the ML SnS2/Ru(10-10) interface was studied in ML-r²SCAN+rVV10 with HSE06 band edges (remark: this method failed a lab check), where its Schottky barrier to the conduction band equals 0.83 eV.
Ge2As2Se7 (Cmcm) was studied in ML-r²SCAN+rVV10, where its predicted bandgap equals 0.85 eV.
Within ML-r²SCAN+rVV10, NaLuP2S6 (P-1) (remark: without LO-TO splitting) is found to have a maximum zone-center phonon frequency (no LO-TO splitting) of 621 cm^-1.
sodium azanide(111) surface (Fddd) (from the bulk band edges) was studied in ML-r²SCAN, where its ionization energy equals 4.26 eV.
Within ML-r²SCAN, Ca2Al3Si3Ni4 (P6/mmm) is found to have an intrinsic resistivity at 300 K of 12.1 micro-ohm cm.
Al4Zn4CuMo3RuRh3 (Cmmm) was studied in ML-r²SCAN, where its formation energy per atom equals -0.43 eV atom⁻¹.
Within ML-r²SCAN, HfTi2PdAs (hafnium titanium palladium arsenide) (Cmcm) is found to have a plasma frequency of 2.83 eV.
Within ML-r²SCAN, a (132)-oriented surface of Ta5W2Re2B2 (tantalum tungsten rhenium boride) (Cmmm) is found to have a surface energy σ of 3.56 J m⁻².
a-Te0.79W0.15Ge0.06O2.15 was studied in ML-r²SCAN+rVV10 (remark: a learned potential made the glass), where its Young's modulus equals 48.2 GPa.
ZrO2-terminated cubic perovskite-structured BaZrO3(001) covered by TiAl(101) was studied in ML-r²SCAN+rVV10 with HSE06 band edges, where its Schottky barrier to the conduction band equals 0.91 eV.
Within ML-r²SCAN+rVV10, B-type pentoxide-structured Ta2O5(111) covered by Tl(0001) (remark: this method failed a lab check) is found to have an interfacial cleavage energy of 0.45 J m⁻².
Within ML-r²SCAN with HSE06 band edges, Zn substituting for Te in Sc2VTe4 (scandium vanadium telluride) (Cm) (in the growth limit that most favours this defect) (remark: further charges may be stable) is found to have an energy of defect formation with the Fermi level at the gap centre of 2.70 eV.